Learned estimates of DFT results for known or invented materials (not first-principles results).

According to ML-r²SCAN, the a-SiO₂/a-HfO₂ interface with Ce–Ta oxide interlayer (cation ratio 75:25) (remark: a learned potential made the glass; this method failed a lab check; the HfO2 is largely crystalline) has a threshold shift of -0.47 V.
According to ML-r²SCAN, SiO₂/HfO₂ (amorphous, dipole layer: Nb oxide) (remark: a learned potential made the glass; this method failed a lab check; the HfO2 is largely crystalline) has a threshold shift of -0.24 V.
At the ML-r²SCAN level, the a-SiO₂/a-HfO₂ interface with Al–Lu oxide interlayer (cation ratio 50:50) (remark: a learned potential made the glass; this method failed a lab check; the HfO2 is largely crystalline) shows a threshold shift of -0.09 V.
At the ML-r²SCAN level, the a-SiO₂/a-HfO₂ interface with B–Ta oxide interlayer (cation ratio 75:25) (remark: a learned potential made the glass; this method failed a lab check; the HfO2 is largely crystalline) shows a threshold shift of -0.22 V.
According to ML-r²SCAN, amorphous SiO2/HfO2 with an oxide layer of 75% Ti and 25% Sn (remark: a learned potential made the glass; this method failed a lab check; the HfO2 is largely crystalline) has a threshold shift of -0.13 V.
At the ML-r²SCAN level, the a-SiO₂/a-HfO₂ interface with Nb–La oxide interlayer (cation ratio 75:25) (remark: a learned potential made the glass; this method failed a lab check; the HfO2 is largely crystalline) shows a threshold shift of -0.28 V.
According to ML-r²SCAN, the a-SiO₂/a-HfO₂ interface with Nb–Tl oxide interlayer (cation ratio 75:25) (remark: a learned potential made the glass; this method failed a lab check; the HfO2 is largely crystalline) has a threshold shift of -0.43 V.
At the ML-r²SCAN level, amorphous SiO2/HfO2 with an oxide layer of 50% Eu and 50% Ba (remark: a learned potential made the glass; this method failed a lab check; the HfO2 is largely crystalline) shows a threshold shift of -0.98 V.
According to ML-r²SCAN, the a-SiO₂/a-HfO₂ interface with Ga–Pa oxide interlayer (cation ratio 75:25) (remark: a learned potential made the glass; this method failed a lab check; the HfO2 is largely crystalline) has a threshold shift of 0.08 V.
According to ML-r²SCAN, the a-SiO₂/a-HfO₂ interface with Ce–P oxide interlayer (cation ratio 75:25) (remark: a learned potential made the glass; this method failed a lab check; the HfO2 is largely crystalline) has a threshold shift of -0.56 V.
According to ML-r²SCAN, the a-SiO₂/a-HfO₂ interface with Ba–Ag oxide interlayer (cation ratio 75:25) (remark: a learned potential made the glass; this method failed a lab check; the HfO2 is largely crystalline) has a threshold shift of -1.34 V.
At the ML-r²SCAN level, amorphous SiO2/HfO2 with an oxide layer of 50% Ca and 50% Gd (remark: a learned potential made the glass; this method failed a lab check; the HfO2 is largely crystalline) shows a threshold shift of -0.69 V.